According to ML-r2SCAN meta-GGA, Ru2Si in contact with BeTe (001) has an interface energy of 1.36 J m-2.
According to ML-r2SCAN meta-GGA, TaSi2 on β-Ga2O3(100) has an interface energy of 1.13 J m-2.